| crystal | space group | method | estimated min. direct gap (incl. SOC) [eV] |
|---|---|---|---|
| Rb2LaReN4 | I-4 | ML-r²SCAN | 2.28 |